Properties predicted by machine learning (not first-principles results):

* monoclinic CaV3Co2O11 (No. 4): ML-r2SCAN+U vl 6.28 km s⁻¹
* rhombohedral ordered Zn0.4Hg0.6NiS2 (No. 166): ML-DFT-r2SCAN estimated smallest direct band-gap energy Eg,dir 0.55 eV